A fitted model's guesses for known or invented materials.

[ML-r2SCAN] LaPd6Fe in P4/mmm: modulus of elasticity in shear = 45.9 GPa
[ML-r²SCAN+rVV10] non-crystalline SiLaZrON (19.7 at.% Si, 15.3 at.% La, 4.3 at.% Zr, 40 at.% O and 20.6 at.% N) (remark: a learned potential made the glass): formation energy relative to the pure elements = -2.71 eV atom⁻¹
[ML-r²SCAN+U] Ta3ScO6 in Fddd, T = 300 K: kL (no isotope scattering) = 20.8 W m-1 K-1
[ML-r²SCAN with hybrid band edges] a-Zr0.7Ta0.3O2.15 on top of 4H-SiC (remark: a learned potential made the glass; this method failed a lab check): conduction band offset (CBO, Zr0.7Ta0.3O2.15 relative to 4H-SiC) = 0.31 eV